Hf2V3Al (R-3m, No. 166) by ML-DFT-r2SCAN → compression modulus 116 GPa
La5Ag4Zn (P4/mmm, No. 123) by ML-DFT-r2SCAN → compression modulus 53 GPa
Ti2RuSi2 (P4/mbm, No. 127) by ML-DFT-r2SCAN → compression modulus 189 GPa
La2CuGeO6 (P21/m) by ML-DFT-r2SCAN → compression modulus 143 GPa
Pd4Au3Ge (I4/mmm, No. 139) by ML-DFT-r2SCAN → compression modulus 163 GPa
Cu3Sc2AlO6 (P6_322, No. 182) by ML-DFT-r2SCAN → compression modulus 160 GPa
Pu3Fe4Te3O16 (Cmc2_1, No. 36) by ML-DFT-r2SCAN → compression modulus 87 GPa
KHfScMnTe3O3 (C2/c) by ML-DFT-r2SCAN → compression modulus 33.1 GPa
Sr2YAgS4 (P2/m, No. 10) by ML-DFT-r2SCAN → compression modulus 59 GPa
YbCr2Sn7Ge5 (Pm-3m, No. 221) by ML-DFT-r2SCAN → compression modulus 60 GPa
La3IrSb (Pnma, No. 62) by ML-DFT-r2SCAN → compression modulus 55 GPa
LaMgNi8B2 (P6/mmm, No. 191) by ML-DFT-r2SCAN → compression modulus 165 GPa